ML-r²SCAN+rVV10 predicts that Ca2LaMnTe4 (P2/m) has an interband contribution to ε2 at 2 eV of 1.60.
ML-r2SCAN meta-GGA predicts that Sr8O7(O2) (P4/mmm) has a Fröhlich α (electrons) of 3.58.
ML-r2SCAN meta-GGA gives Fe8Au (I4/mmm) a spin polarisation P(EF) of -55 %.
ML-r2SCAN meta-GGA predicts that Te2O3(AsO4)2 (P2_1/m) has a bandgap pressure coefficient αP of 61 meV/GPa.